Estimates, from a fitted model

For each compound: ML-estimated direct gap [eV]; ML-estimated volume per atom [Å³ per atom]; ML-estimated melting point [kelvin]; ML-estimated formation enthalpy [eV/atom]; ML-estimated band gap [eV]
Ga4GeC4, 2.23 13.37 1300 0.17 1.83
BaTiN2, 1.85 16.19 2000 -1.5 1.64
CsSrPS4, 3.88 28.2 1200 -1.4 3.92
Mg3Ag2Sn2S8, 2.46 21.9 1200 -0.9 2.23
Ge2Se0.7Te0.3S, 0.89 23.0 820 -0.27 1.02
CeSeF, 2.27 20.5 2000 -3.2 2.07
ReSe2I12, 0.93 40.0 470 -0.06 1.02
Cu3O, 1.43 12.55 1300 -0.35 1.45
kesterite Ag2ZnSiSe4, 2.23 23.7 1100 -0.48 2.31
AlSiSb, 1.85 25.6 1300 -0.18 1.33
Eu1.61Ga0.39O3, 2.68 14.12 2100 -3.2 3.36
Zn0.95Ni0.05F2, 7.47 11.48 1200 -2.6 7.71
AgSe, 0.92 22.7 870 -0.10 0.82
KN, 1.91 21.9 700 -0.13 1.50
Ag2Dy4Cu4S9, 2.10 20.2 1400 -1.3 1.91
YbZnO3, 2.72 11.70 1900 -2.7 3.34
KLi2Be3As3, 2.14 17.63 1400 -0.54 1.69
Cs2AgBiBr4.4I1.6, 2.40 38.1 810 -1.2 2.17
Li3PTe2.88Au0.12, 1.35 25.3 840 -0.71 1.41
HfLi2O3, 5.78 10.23 2100 -3.1 5.85
PdS3, 1.67 20.0 780 -0.23 1.39
CeGe3Sb3, 0.46 25.7 1100 -0.39 0.37
ZnAs0.8V1.2O6, 3.33 11.62 1100 -1.9 2.49
CdGa4P4S, 2.52 21.1 1500 -0.58 2.25
Ge0.2Sn0.8S, 1.37 23.9 950 -0.49 1.28
OS3Sn4, 1.41 23.3 1000 -0.72 1.16
Pnma BaDyAgSe3, 2.30 26.7 1500 -1.7 2.08
ZrCu9Te6Cl10, 1.73 23.9 780 -0.70 1.54
Ce3Ho9Te19Se2, 0.52 29.9 1600 -1.5 0.37
Ta0.5Ge0.83N0.17O1.5, 2.39 14.41 1300 -1.9 2.04
Ge0.9Sn0.1Te, 0.33 27.7 820 -0.22 0.62
Ga0.3Sb1.7Te0.3, 0.53 30.5 780 -0.14 0.44